Estimates, from a fitted model

# ML-estimated coefficient of thermal expansion [ppm/K]; ML-estimated bulk modulus [gigapascals]; ML-estimated volume per atom [Å³ per atom]
Ga0.92In0.08P 5.1 84 20.7
Ti6ONiC4 9.5 230 10.74
Rb3ICl4 42.7 11.8 36.2
TiZn2Al 14.0 104 15.23
Zr0.98Hf0.02I3.1 28.3 14.8 38.1
Cs4NiH6 27.0 10.5 24.8
YGa3 17.7 73 19.26
CrCoNiOs 10.5 241 12.02